These calculated values have been blurred a little, so none is exact.

The approximate r2SCAN energy relative to the main interface site (in place of Si, in the second atomic layer of Si0.5Ge0.5) for substitutional Al on Ge or Si sites at the Si0.5Ge0.5/Si(001) interface (2D concentration of 1.69×10¹⁴ atoms per cm²) (remark: the alloy is an ordered stand-in) is -0.02 eV.
Modelling substitutional Al on Ge or Si sites at the Si0.5Ge0.5/Si(110) interface (2D concentration of 1.19×10¹⁴ atoms per cm²) (remark: the alloy is an ordered stand-in) with approximate HSE06, one finds that the energy relative to the main interface site (in place of Si, in the interior of Si) is 0.3 eV.
We report the approximate r2SCAN energy relative to the main interface site (in place of Si, in the interior of Si0.5Ge0.5) for substitutional Sn on Ge or Si sites at the Si0.5Ge0.5/Si(110) interface (2D concentration of 1.19×10¹⁴ atoms per cm²) (remark: the alloy is an ordered stand-in) as 0.0 eV.
System: Zn_Si at the GaP/Si(001) heterointerface (2D concentration of 1.69×10¹⁴ atoms per cm²); functional: approximate HSE06; energy relative to the main interface site (in place of Si, in the first atomic layer of Si): 0.0 eV.
The table lists the approximate r2SCAN energy relative to the main interface site (in place of As, in the interior of In0.25Ga0.75As) for Se incorporated on the As sublattice at the In0.25Ga0.75As-on-GaAs(001) interface (2D concentration of 1.56×10¹⁴ atoms per cm²) as 0.0 eV.
The predicted energy relative to the main interface site (in place of In, in the second atomic layer of In0.25Ga0.75N) for cadmium sitting on gallium or indium sites where the In0.25Ga0.75N layer meets the underlying GaN(0001) (2D concentration of 2.85×10¹⁴ atoms per cm²) (remark: a nearly equal site gives another shift), using approximate HSE06, is -0.01 eV.
Checked the approximate HSE06 energy relative to the main interface site (in place of Si, in the second atomic layer of Si) for As_Si at the GaP/Si(001) heterointerface (2D concentration of 1.69×10¹⁴ atoms per cm²) and got about 0.0 eV.
When N in place of Ge or Si at the interface of Si0.75Ge0.25 on Si(110) (1.19×10¹⁴ per cm²) (remark: another sort of site lies lower; the alloy is an ordered stand-in) is treated with approximate HSE06, the energy relative to the main interface site (in place of Ge, in the second atomic layer of Si0.75Ge0.25) is 0.1 eV.
If you need the energy relative to the main interface site (in place of Ga, in the third atomic layer of GaN) for cadmium sitting on gallium or indium sites where the In0.25Ga0.75N layer meets the underlying GaN(0001) (2D concentration of 2.85×10¹⁴ atoms per cm²) (remark: a nearly equal site gives another shift), approximate r2SCAN gives about 0.17 eV.
We consider Tl in place of Ge or Si at the interface of Ge on Si(111) (1.95×10¹⁴ per cm²), for which the approximate HSE06 energy relative to the main interface site (in place of Ge, in the second atomic layer of Ge) is about -0.03 eV.
